We used a machine-learned model to estimate what the named method would give for every value below; these are not calculations or measurements. Some random noise has been added.

The predicted pair binding energy (neutral charge states, negative if unbound) for GeO2 (P3121) with Bi at a site normally held by O sitting right next to interstitial W, using surrogate HSE06, is about 1.7 eV.
Note that the surrogate HSE06 association energy (energy released on pairing, with all species neutral) for the V_In defect paired with one Cr atom in place of a host Ga atom at nearest-neighbour distance in In0.5Ga0.5As, with In and Ga in alternate (001) planes (the real alloy is mostly random) is 0.30 eV.
Within the surrogate HSE06 approximation, the defect-pair binding energy for a pair of adjacent defects in cuprite Cu2O comprising the Mo-on-Cu substitution and one Pd atom in an interstitial position (remark: all defects neutral) takes the value 2.4 eV.
Applied to the 1NN complex of substitutional Ag on the Al site with an empty N lattice site in AlN (P63mc), surrogate HSE06 gives the pair binding energy (energy of the isolated neutral defects minus that of the neutral pair) as 6.31 eV.
The surrogate HSE06 number for the complex binding energy (sum of the two neutral formation energies minus that of the neutral pair) of interstitial vanadium next to Sb substituting for N in GaN is 1.08 eV.
In this work, the pair binding energy (neutral charge states, negative if unbound) for the nearest-neighbour pair of interstitial C and a vacancy on the O sublattice in fluorite CeO2 at the surrogate HSE06 level is about 2.5 eV.
As for the first-neighbour pair formed by a single Ni interstitial and one vanadium atom in place of a host C atom in diamond, the pair binding energy (energy of the isolated neutral defects minus that of the neutral pair) with surrogate HSE06 comes out at 3.2 eV.
Question: For the F_i defect and P occupying one O site side by side in CeO2 (Fm-3m), what is the pair binding energy (energy of the isolated neutral defects minus that of the neutral pair) in surrogate HSE06? Answer: about 1.1 eV.
Modelling N at a site normally held by O and one Mn atom in an interstitial position on neighbouring sites in anatase TiO2 (remark: all defects neutral) with surrogate HSE06, one finds that the defect-pair binding energy is 2.7 eV.
In this work, the pair binding strength (energy by which the neutral pair lies below its separate neutral constituents) for a pair of adjacent defects in quartz-type GeO2 comprising the N-on-O substitution and the Te-on-O substitution at the surrogate HSE06 level is 0.70 eV.
The surrogate HSE06 prediction for the pairwise binding energy of F on the As sublattice and one Hf atom in place of a host Al atom on neighbouring sites in AlAs (remark: all defects neutral) is 0.81 eV.
Note that the surrogate HSE06 complex binding energy (sum of the two neutral formation energies minus that of the neutral pair) for the nearest-neighbour configuration of a single Ni interstitial and interstitial Mn in GaP is 0.9 eV.
Property: neutral binding energy (referenced to the two isolated neutral defects, positive if pairing is favoured); system: an extra Fe atom between lattice sites directly beside an empty B lattice site in bulk hexagonal BN; surrogate HSE06 value: 8.88 eV.
The table lists the surrogate HSE06 pair dissociation energy (energy needed to split the neutral pair into isolated neutral defects) for the Ga-on-Ge substitution directly beside Pt on the Ge sublattice in quartz-type GeO2 as 2.0 eV.
This section concerns the nearest-neighbour pair of an extra Sc atom between lattice sites and the W interstitial in zinc-blende InP, whose binding energy (separated minus paired, all defects neutral) in surrogate HSE06 is about 0.77 eV.
The binding energy (cost of moving the two defects far apart, all species neutral) for an added Ta atom on top of the layer directly beside the Fe-on-Te substitution in monolayer MoTe2, according to surrogate HSE06, is 2.0 eV.
The complex binding energy (sum of the two neutral formation energies minus that of the neutral pair) for the Si vacancy directly beside Bi at a site normally held by Si in 4H-SiC, according to surrogate HSE06, is 2.1 eV.
For reference, the surrogate HSE06 defect-defect binding energy for a pair of adjacent defects in zinc-blende CdTe comprising the Cr_Cd substitutional defect and one La atom in place of a host Cd atom (remark: all defects neutral) is about 0.35 eV.
